Estimates for ideal, clean interfaces

| compound | method | remark | W$_{sep}$ [J m⁻²] |
|---|---|---|---|
| film of hexagonal MoTe$_2$ (0001) on rhombohedral NiCl$_2$ (0001) | surrogate r2SCAN+rVV10 | - | 0.28 |
| P-3m1 Sb2Te(0001) on P4/nmm BiOF(001) | surrogate r2SCAN+rVV10 | this method failed a lab check: work of separation | 0.28 |
| Fd-3m LuIr2(111) on C2/c CaAl4O7(100) | surrogate r2SCAN+rVV10 | this method failed a lab check: work of separation | 1.68 |
| P63/mmc Ti2InN(0001) on Cmcm SnSe(010) | surrogate r2SCAN+rVV10 | this method failed a lab check: work of separation | 2.93 |
| film of ZrSi2-type HfGe$_2$ (010) on hexagonal Zr$_5$Si$_3$ (10$\bar{1}$0) | surrogate r2SCAN+rVV10 | - | 3.86 |
| film of hexagonal LaGa$_2$ (0001) on hexagonal NbN (10$\bar{1}$1) | surrogate r2SCAN+rVV10 | - | 2.73 |
| film of hexagonal Pm (0001) on rhombohedral RbLuSe$_2$ (11$\bar{2}$0) | surrogate r2SCAN+rVV10 | this method failed a lab check: work of separation | 1.21 |
| film of NiAs-type RhTe (10$\bar{1}$1) on orthorhombic Rb$_2$Se$_3$ (110) | surrogate r2SCAN+rVV10 | this method failed a lab check: work of separation | 0.8 |
| Rh(001) on B-ended ZrB2(0001) (aluminium diboride structure) | surrogate r2SCAN+rVV10 | this method has passed no lab check, and failed one on pairs that react | 5.83 |
| film of fcc Cu (111) on rhombohedral GaF$_3$ (0001) | surrogate r2SCAN+rVV10 | this method failed a lab check: work of separation | 1.41 |
| film of Td-WTe$_2$ (001) on scheelite CaWO$_4$ (101) | surrogate r2SCAN+rVV10 | this method failed a lab check: work of separation | 0.28 |
| film of cubic Ta$_3$Al$_2$C (100) on fcc Ag (100) | surrogate r2SCAN+rVV10 | - | 2.56 |
| film of cubic LuMg (110) on cubic LaNi$_2$ (111) | surrogate r2SCAN+rVV10 | - | 2.2 |
| film of hexagonal NbB$_2$ (10$\bar{1}$1) on hexagonal AuSn (0001) | surrogate r2SCAN+rVV10 | - | 2.12 |
| film of tetragonal SrWO$_4$ (001) on hexagonal ZnO (11$\bar{2}$0) | surrogate r2SCAN+rVV10 | - | 1.32 |
| film of orthorhombic Pd$_3$S (001) on orthorhombic Ru$_2$Si (100) | surrogate r2SCAN+rVV10 | - | 3.45 |